Estimated by a model fitted to DFT

## Cmce LaOS(110) on Pnma CuSbS2(001)
ML-predicted r²SCAN+rVV10 results
work of separation: 0.9 J m⁻²

## Fm-3m NiSi2(111)/P63mc ZnS(0001)A
ML-predicted r²SCAN+rVV10 results
remark: this method failed a lab check: work of separation
work of separation: 1.19 J m⁻²